Surrogate-model predictions

face-centered cubic Pd(100) grown on tetragonal TaAs(103)
functional: estimated r²SCAN+rVV10
W_sep: 3.27 J m-2

cubic BAs(111)B grown on cubic BaTe(100)
functional: estimated r²SCAN+rVV10
W_sep: 0.56 J m-2

P63/mmc Os(10-11) on Pm-3m CuAu3(111)
functional: estimated r²SCAN+rVV10
W_sep: 3.91 J m-2

Pbam Ru5Si3(110) on I4/mcm Hf2Ge(211)
functional: estimated r²SCAN+rVV10
W_sep: 4.35 J m-2

D8m W5Si3(110) grown on trigonal MgI2(01-11)
functional: estimated r²SCAN+rVV10
remark: this method failed a lab check: work of separation
W_sep: 0.93 J m-2

P-AuBr(001) grown on orthorhombic Sr3Sn2O7(100)
functional: estimated r²SCAN+rVV10
W_sep: 0.35 J m-2

I-4 Ni3P(110) on Pm-3m LuPd(111)
functional: estimated r²SCAN+rVV10
W_sep: 2.75 J m-2

Ca(001)/baddeleyite-structured ZrO2(001)
functional: estimated r²SCAN+rVV10
remark: this method failed a lab check: a work of adhesion's change between two substrates
W_sep: 1.67 J m-2

orthorhombic HfSi(110) grown on pyrochlore-type La2Zr2O7(110)
functional: estimated r²SCAN+rVV10
remark: this method failed a lab check: work of separation
W_sep: 1.19 J m-2

Sn(100)/LaAlO3(10−10)
functional: estimated r²SCAN+rVV10
remark: this method failed a lab check: a work of adhesion's change between two substrates
W_sep: 0.69 J m-2

chalcopyrite AgAlTe2(101) grown on cubic BAs(110)
functional: estimated r²SCAN+rVV10
W_sep: 0.59 J m-2

ε-Cu15Si4(110) grown on orthorhombic CrSBr(001)
functional: estimated r²SCAN+rVV10
remark: this method failed a lab check: work of separation
W_sep: 0.44 J m-2

cementite-type Cr3C(001) grown on hexagonal SrPd5(10-10)
functional: estimated r²SCAN+rVV10
W_sep: 4.98 J m-2

tetragonal Nb5Si3(100) grown on cubic V3Sn(100)
functional: estimated r²SCAN+rVV10
W_sep: 4.06 J m-2

tetragonal SrGa4(103) grown on orthorhombic IrGe(011)
functional: estimated r²SCAN+rVV10
W_sep: 2.1 J m-2

tetragonal Nb4N5(100) grown on monoclinic BiSe2(10-1)
functional: estimated r²SCAN+rVV10
remark: this method failed a lab check: work of separation
W_sep: 1.35 J m-2

cubic VH2(111) grown on orthorhombic HfSi(001)
functional: estimated r²SCAN+rVV10
W_sep: 2.24 J m-2

L12 TmIn3(111) grown on hexagonal PdTe(0001)
functional: estimated r²SCAN+rVV10
W_sep: 2.07 J m-2

Cu3Au-type HfIr3(110) grown on rhombohedral AlF3(10-14)
functional: estimated r²SCAN+rVV10
remark: this method failed a lab check: work of separation
W_sep: 1.09 J m-2

Fm-3m ScSb(100) on Pm-3m FeRh(110)
functional: estimated r²SCAN+rVV10
W_sep: 2.29 J m-2

cubic ErSb(100) grown on cubic LaS(100)
functional: estimated r²SCAN+rVV10
W_sep: 1.52 J m-2

orthorhombic AlGaN2(010) [wurtzite (10-10)] grown on cubic K2SnCl6(100)
functional: estimated r²SCAN+rVV10
W_sep: 0.41 J m-2

half-Heusler TmNiSb(110) grown on orthorhombic SnS(100)
functional: estimated r²SCAN+rVV10
W_sep: 1.16 J m-2

tetragonal Nb4N5(100) grown on hexagonal InN(0001)B
functional: estimated r²SCAN+rVV10
remark: this method failed a lab check: work of separation
W_sep: 3.03 J m-2

body-centered cubic W(111) grown on tetragonal CoSn2(110)
functional: estimated r²SCAN+rVV10
W_sep: 3.9 J m-2

cubic V3Ge(110) grown on cubic YMg(111)
functional: estimated r²SCAN+rVV10
W_sep: 3.01 J m-2

Cu3Au-type VIr3(100) grown on rock-salt NbN(100)
functional: estimated r²SCAN+rVV10
W_sep: 3.86 J m-2

cubic BaNbO3(111) grown on orthorhombic LaInO3(110)
functional: estimated r²SCAN+rVV10
remark: this method failed a lab check: work of separation
W_sep: 3.14 J m-2

cubic MgPd(110) grown on hexagonal MgB2(10-11)
functional: estimated r²SCAN+rVV10
W_sep: 2.45 J m-2

Cd(0001) on TiO2(101) (rutile structure)
functional: estimated r²SCAN+rVV10
remark: this method failed a lab check: a work of adhesion's change between two substrates
W_sep: 0.58 J m-2

cubic SrMg(100) grown on tetragonal Mo5Si3(101)
functional: estimated r²SCAN+rVV10
W_sep: 2.39 J m-2

monoclinic Nb2Se3(10-1) grown on cubic Rb2SnCl6(110)
functional: estimated r²SCAN+rVV10
remark: this method failed a lab check: work of separation
W_sep: 0.44 J m-2